These calculated values have been blurred a little, so none is exact

compound; space group; system; theory; remark; complex binding energy for S_O⁰ + Cu_i⁻ -> (S_O–Cu_i)⁻ (positive = bound) [eV]
monoclinic HfO2; P21/c, monoclinic; pair made of a S atom occupying an O lattice site and interstitial Cu (S_O–Cu_i); approximate hybrid DFT (HSE06); a level of S_O–Cu_i may be missing; 1.06